The H interstitial in Ga2GeTe [I-42d] (at the defect's most favorable μ limit) was studied in ML-r²SCAN+rVV10 with HSE06 band edges (remark: further charges may be stable), where its E_form (EF at midgap) equals 1.72 eV.
Se vacancy in La3CuSnSe7 [P63] (in the growth that favours it most) was studied in ML-r²SCAN+rVV10 with HSE06 band edges (remark: further charges may be stable), where its E_form (EF at midgap) equals 1.05 eV.
Substitutional C on the O site in bismuth metasilicate [Cmc21] (at the defect's most favorable μ limit) was studied in ML-r²SCAN with HSE06 band edges (remark: further charges may be stable), where its E_form (EF at midgap) equals 5.07 eV.
Substitutional Sn on the In site in InAlN2 [Pmc21] was studied in an ML model of the study of a defect (r²SCAN, against HSE06's band edges) (remark: further charges may be stable), where its defect formation enthalpy at mid-gap EF under the growth conditions most favourable to the defect equals -0.47 eV.
Substitutional N on the Se site in AgMg2InSe4 [Cm] (at the defect's most favorable μ limit) was studied in ML-r²SCAN+rVV10 with HSE06 band edges (remark: further charges may be stable), where its E_form (EF at midgap) equals 2.88 eV.
The Zn interstitial in Cu2Fe2TeSe3 [C2] was studied in an ML model of the study of a defect (r²SCAN+rVV10, against HSE06's band edges) (remark: further charges may be stable), where its defect formation enthalpy at mid-gap EF under the growth conditions most favourable to the defect equals 2.05 eV.
Within ML-r²SCAN with HSE06 band edges, interstitial P in SmZn3P3 [P63/mmc] (in the growth that favours it most) (remark: further charges may be stable) is found to have an E_form (EF at midgap) of 2.15 eV.
Within an ML model of the study of a defect (r²SCAN, against HSE06's band edges), Pd on Cu's site in Cu3PSe2S2 [Pmn21] (remark: further charges may be stable) is found to have a defect formation enthalpy at mid-gap EF under the growth conditions most favourable to the defect of 1.28 eV.
Within an ML model of the study of a defect (r²SCAN, against HSE06's band edges), substitutional Ti on the Ge site in Ba5Ge2N6 [C2/c] (remark: further charges may be stable) is found to have a defect formation enthalpy at mid-gap EF under the growth conditions most favourable to the defect of 0.23 eV.
N on S's site in BaZrS3 [Pnma] (in the growth that favours it most) was studied in ML-r²SCAN+rVV10 with HSE06 band edges (remark: further charges may be stable), where its E_form (EF at midgap) equals 1.94 eV.
Substitutional Mn on the Zn site in Zn2SeS [P3m1] (at the defect's most favorable μ limit) was studied in ML-r²SCAN with HSE06 band edges (remark: further charges may be stable), where its E_form (EF at midgap) equals -0.05 eV.
Substitutional Ti on the In site in indium monosulfide [Pnnm] was studied in an ML model of the study of a defect (r²SCAN, against HSE06's band edges) (remark: further charges may be stable), where its defect formation enthalpy at mid-gap EF under the growth conditions most favourable to the defect equals 1.74 eV.
Substitutional N on the O site in Na2Nb4O11 [R-3c] was studied in an ML model of the study of a defect (r²SCAN, against HSE06's band edges, with one trapped carrier's self-interaction removed) (remark: further charges may be stable), where its defect formation enthalpy at mid-gap EF under the growth conditions most favourable to the defect equals 2.34 eV.
Substitutional F on the O site in potassium metaphosphate [P21/c] (at the defect's most favorable μ limit) was studied in ML-r²SCAN with HSE06 band edges (remark: further charges may be stable), where its E_form (EF at midgap) equals 0.85 eV.
Within ML-r²SCAN with HSE06 band edges, the Se interstitial in LaSi2P6 [Cmc21] (at the defect's most favorable μ limit) (remark: further charges may be stable) is found to have an E_form (EF at midgap) of 1.82 eV.
The Ni interstitial in Ag3SbS4 [Pmn21] was studied in an ML model of the study of a defect (r²SCAN, against HSE06's band edges, with one trapped carrier's self-interaction removed) (remark: further charges may be stable), where its defect formation enthalpy at mid-gap EF under the growth conditions most favourable to the defect equals 1.20 eV.
Substitutional La on the Sr site in Sr3In2P4 [Pnnm] (at the defect's most favorable μ limit) was studied in ML-r²SCAN+rVV10 with HSE06 band edges (remark: further charges may be stable), where its E_form (EF at midgap) equals 0.14 eV.
Substitutional Ti on the Sn site in GeSnN2 [Pna21] was studied in an ML model of the study of a defect (r²SCAN, against HSE06's band edges) (remark: further charges may be stable), where its defect formation enthalpy at mid-gap EF under the growth conditions most favourable to the defect equals 2.23 eV.
The Ni interstitial in Cs5GdMo4O16 [C2/c] (at the defect's most favorable μ limit) was studied in ML-r²SCAN with HSE06 band edges (remark: further charges may be stable), where its E_form (EF at midgap) equals 1.10 eV.
Zr on Sc's site in ScSbTe3 [Pnma] (in the growth that favours it most) was studied in ML-r²SCAN+rVV10 with HSE06 band edges (remark: further charges may be stable), where its E_form (EF at midgap) equals 0.37 eV.
Substitutional F on the Te site in Cu2HfTe3 [C2/m] (at the defect's most favorable μ limit) was studied in ML-r²SCAN with HSE06 band edges (remark: further charges may be stable), where its E_form (EF at midgap) equals 1.94 eV.
A Na-site vacancy in NaLiCdTe2 [P3m1] (at the defect's most favorable μ limit) was studied in ML-r²SCAN+rVV10 with HSE06 band edges (remark: further charges may be stable), where its E_form (EF at midgap) equals 0.24 eV.
Within an ML model of the study of a defect (r²SCAN, against HSE06's band edges, with one trapped carrier's self-interaction removed), Au on Mg's site in Mg2ZnS3 [Cc] (remark: further charges may be stable) is found to have a defect formation enthalpy at mid-gap EF under the growth conditions most favourable to the defect of 0.85 eV.
The Li interstitial in bismuth selenite [P21/c] (at the defect's most favorable μ limit) was studied in ML-r²SCAN with HSE06 band edges (remark: further charges may be stable), where its E_form (EF at midgap) equals 0.69 eV.